All values below are estimates from a machine-learned model of what the named method would give, not calculations or measurements. Some random noise has been added.

In the case of the Mo(110)-on-Ti-ended PbTiO3(100) (tetragonal perovskite structure) interface carrying S at a dose of 1.2e15 cm^-2 (remark: this method failed a lab check: a work of adhesion's change between two substrates), the relaxed adhesion energy (work per area to split the interface, minimized over which surface keeps the impurity) from estimated r2SCAN+rVV10 is 0.6 J/m2.
As for the interface between Ru(0001) and Si-ended X1 oxyorthosilicate-type La2SiO5(010) containing 8.1 atoms of S per square nanometre (remark: this method failed a lab check: a work of adhesion's change between two substrates), the work of separation with estimated r2SCAN+rVV10 comes out at about 0.30 J/m2.
Based on estimated r2SCAN+rVV10, the relaxed work of separation (impurity left on the energetically preferred surface) for the Pb(111)/ZrO2(-111) (baddeleyite structure) interface after the addition of 3.8e14 S atoms per square centimetre (remark: this method failed a lab check: a work of adhesion's change between two substrates) is estimated at 0.51 J/m².
Method: estimated r2SCAN; property: relaxed work of separation (impurity left on the energetically preferred surface); structure: Au(001) bonded to W2C(101) (ζ-Fe2N structure) with an amount of Cl equivalent to 1.10 ML in between (remark: not checked against measurements); value: 0.6 J/m2.
In the estimated r2SCAN description of the Sr(001)-on-TiC(001) (rock salt structure) interface carrying 13.4 atoms/nm² of C (remark: not checked against measurements), the work of separation is 1.0 J/m2.
